Learned estimates of DFT results:

We ran ML-r2SCAN+U on Mg3V2Si4O14 in C2/c and found that its hole effective mass m_p* is 19.3 m₀.
When Ag2CoF12FeScY in Pmm2, No. 25 is calculated with ML-r2SCAN+U, the hole effective mass m_p* is 24.2 m₀.
When C12H16MoO7As in P-1 is calculated with ML-r2SCAN+rVV10, the hole effective mass m_p* is 21.7 m₀.
When BrN3Pb in Pnma, No. 62 is calculated with ML-DFT-r2SCAN, the hole effective mass m_p* is 1.31 m₀.
We ran ML-DFT-r2SCAN on GeO3Ra in P63/mmc, No. 194 and found that its hole effective mass m_p* is 2.31 m₀.
When C12H26Si2 in P21/c, No. 14 is calculated with ML-r2SCAN+rVV10, the hole effective mass m_p* is 6.0 m₀.
We ran ML-r2SCAN+U+rVV10 on Al2Br8Ni in C2/c, No. 15 and found that its hole effective mass m_p* is 5.9 m₀.
We ran ML-r2SCAN+rVV10 on Cs2Ga6S14Sr3 in P-3m1, No. 164 and found that its hole effective mass m_p* is 3.17 m₀.
When Zn5(CN2)4(OH)F in Imm2, No. 44 is calculated with ML-r2SCAN+rVV10, the hole effective mass m_p* is 2.48 m₀.
We ran ML-DFT-r2SCAN on Na2CaSiO4 in P213 and found that its hole effective mass m_p* is 14.7 m₀.
We ran ML-DFT-r2SCAN on Ba3O5PoSc2 in P4/mmm, No. 123 and found that its hole effective mass m_p* is 0.67 m₀.
When Se4Tl4Zr in R3m, No. 160 is calculated with ML-r2SCAN+rVV10, the hole effective mass m_p* is 0.61 m₀.
We ran ML-r2SCAN+U on Fe2O8PaSc in I-4m2, No. 119 and found that its hole effective mass m_p* is 1.79 m₀.
We ran ML-DFT-r2SCAN on ordered Mg0.25Zn0.75F2 in Cm, No. 8 and found that its hole effective mass m_p* is 4.1 m₀.
We ran ML-HSE06 with spin-orbit coupling where it matters, averaged at 300 K, over all directions on HgNa3O4P in P1, No. 1 (carriers: holes) and found that its average effective mass of holes with the HSE06 hybrid functional is 1.73 m₀.
When Ca2Cl7Cs2K in I4/mmm, No. 139 is calculated with ML-r2SCAN+rVV10, the hole effective mass m_p* is 5.4 m₀.